ML-HSE06 hybrid DFT predicts that cubic AuCaRa2O6 (Fm-3m) has an estimated band-gap energy of 0.00 eV. ML-r2SCAN meta-GGA gives RaPb2TeAs2 (P-3m1) a formation energy from the elements of -0.56 eV/atom. ML-HSE06 hybrid DFT predicts that the (20-1) surface of Li2PbGeO4 (C2/m) (from the bulk band edges) has an E_vac − E_VBM of 5.78 eV. ML-HSE06 hybrid DFT gives orthorhombic ordered Mg0.5Cd0.5Se (Pmn21) an estimated band-gap energy of 2.45 eV.